# Predictions of a model fitted to DFT

Compound & Symmetry & System & Method & Remark & Result \\
\hline
BaSr$_{2}$AlB$_{3}$O$_{9}$ & P$\bar{1}$ & - & ML-r²SCAN+U & - & ΔH$_{f}$ -3.15 eV per atom \\
Cu3Sb2 & Pnma & - & ML-r²SCAN & - & G 31.3 GPa \\
Ir(001) on SrSnO3(001) (orthorhombic perovskite structure) & - & - & ML-r²SCAN+rVV10 with HSE06 band edges & - & Schottky barrier to the conduction band 0.68 eV \\
CaRh$_{4}$Bi$_{6}$ intermetallic & Pmm2 & - & ML-r²SCAN & - & estimated energy gap 0.00 eV \\
Sc$_{2}$Si$_{2}$O$_{7}$ (110) with a Cu$_{3}$Au (111) overlayer & - & - & ML-r²SCAN+rVV10 with HSE06 band edges & - & Schottky barrier to the conduction band 2.09 eV \\
triclinic In$_{4}$Sn$_{3}$O$_{12}$ (001)/TmOCl (001) (P4/nmm) & - & - & ML-r²SCAN+rVV10 & this method failed a lab check & interface separation energy 0.64 J/m2 \\
bilayer CrRhS4 & - & - & ML-r²SCAN+rVV10 & this method failed a lab check & separation work 0.473 J/m2 \\
AgIn$_{2}$PSe$_{2}$ & I$\bar{4}$m2 & $\mathrm{H_{i}}$ defect & ML-HSE & further charges may be stable & (0/+) defect level above the top of the valence band 0.88 eV \\
Ba2RhZn3Ge4 & P-4m2 & (112) surface & ML-RPBE & - & RPBE E$_{ad}$(CH$_{3}$) 0.82 eV \\
LiYF$_{4}$ (112) with a Pb (111) overlayer & - & - & ML-r²SCAN+rVV10 with HSE06 band edges & - & Schottky barrier to the conduction band 3.74 eV \\
Ga$_{0.6875}$In$_{0.3125}$As/Ga$_{0.4375}$Al$_{0.5625}$As heterostructure, pseudomorphic on InP(001) & - & - & ML-HSE06 + SOC & this method failed a lab check & conduction band offset (Al$_{0.5625}$Ga$_{0.4375}$As relative to In$_{0.3125}$Ga$_{0.6875}$As) 0.71 eV \\
barium vanadium oxide (Ba$_{2}$V$_{2}$O$_{7}$) & C2/c & - & ML-r²SCAN & - & static relative permittivity 9.1 \\
a-SiYO$_{x}$ (Si:Y = 82:18) & - & - & ML-r²SCAN+rVV10 & a learned potential made the glass & energy of formation ΔE$_{f}$ -3.11 eV per atom \\
ThMgAsN & P3m1 & $\mathrm{N_{i}}$ defect & ML-r²SCAN with HSE06 band edges & further charges may be stable & (0/+) defect level above the top of the valence band 0.50 eV \\
amorphous Bi78W22 oxide & - & - & ML-r²SCAN+rVV10 & a learned potential made the glass & mass density ρ$_{m}$ 8.02 g/cc \\
indium gallium arsenide (InGaAs$_{2}$) & P$\bar{4}$m2 & $\mathrm{As_{i}}$ defect & ML-r²SCAN+rVV10 with HSE06 band edges & further charges may be stable & (0/+) defect level above the top of the valence band 0.60 eV \\
Li$_{5}$Mg$_{2}$Cr$_{5}$Fe$_{3}$F$_{30}$ & P4/nmm & $\mathrm{V_{Li}}$ migration, ion charge: 1, path: the easiest & ML-HSE06 on a learned potential's paths & - & E$_{m}$ 0.74 eV \\
Zr-terminated CaZrO$_{3}$ (010) with a Ru (0001) overlayer & - & - & ML-r²SCAN+rVV10 with HSE06 band edges & - & Schottky barrier to the conduction band 2.37 eV \\
cubic SrCl$_{2}$ (111)/monoclinic AlNbO$_{4}$ (20$\bar{1}$) & - & - & ML-r²SCAN+rVV10 with HSE06 band edges & - & valence band offset (SrCl$_{2}$ relative to AlNbO$_{4}$) -0.91 eV \\
stack with a mixed oxide of scandium (50%) and lanthanum (50%) between amorphous SiO$_{2}$ and amorphous HfO$_{2}$ & - & - & ML-r²SCAN & a learned potential made the glass; this method failed a lab check; the HfO2 is largely crystalline & shift in threshold voltage -0.414 V \\
barium tin oxide (Ba$_{10}$Sn$_{4}$O$_{3}$) & I4/mmm & - & ML-r²SCAN+rVV10 & without LO-TO splitting & highest optical phonon frequency at Γ 271 cm^-1 \\
RbNbSCl$_{4}$ & P4/n & (110)-oriented surface & ML-r²SCAN & - & IP 6.93 eV \\
Ru$_{2}$B$_{3}$ contact to 4H-SiC (000$\bar{1}$) & - & - & ML-r²SCAN with HSE06 band edges & this method failed a lab check & Schottky barrier to the conduction band 1.02 eV \\
a-YAlZrO$_{x}$ (Y:Al:Zr = 74:19:7) & - & - & ML-r²SCAN+rVV10 & a learned potential made the glass & mass density ρ$_{m}$ 4.86 g/cc \\
a-Ge–Sb–Te–Se (13 at.% Ge, 40 at.% Sb, 27 at.% Te and 20 at.% Se) & - & - & ML-r²SCAN+rVV10 & a learned potential made the glass & mass density ρ$_{m}$ 5.61 g/cc \\
iron beryllium silicide (FeBeSi) & I4mm & - & ML-HSE & - & estimated energy gap 1.59 eV \\
ZrSi on top of a-ZrO$_{2}$, with 7 interfacial O atoms per nm² & - & - & ML-r²SCAN & a learned potential made the glass; this method failed a lab check & effective gate work function φ$_{m}$,eff 3.75 eV \\
MnAl$_{32}$Ru$_{3}$ intermetallic & Fdd2 & - & ML-GGA-PBEsol & - & ρ(300 K) 51 uOhm cm \\
bismuth beryllium chloride (Bi$_{2}$Be$_{3}$Cl$_{12}$) & Amm2 & - & ML-r²SCAN & - & B$_{0}$ 9.7 GPa \\
AgInSnTe4 & I-4 & - & ML-r²SCAN+rVV10 & without LO-TO splitting & highest optical phonon frequency at Γ 188 cm^-1 \\
α-B$_{6}$O (01$\bar{1}$2)/monoclinic SrBi$_{2}$O$_{4}$ (100) & - & - & ML-r²SCAN+rVV10 with HSE06 band edges & - & valence band offset (B$_{6}$O relative to SrBi$_{2}$O$_{4}$) 1.64 eV \\
perovskite GdGaO$_{3}$ (110)/wurtz-stannite Cu$_{2}$HgSiS$_{4}$ (110) & - & - & ML-r²SCAN+rVV10 with HSE06 band edges & 4f levels left out & valence band offset (GdGaO$_{3}$ relative to Cu$_{2}$HgSiS$_{4}$) -2.42 eV \\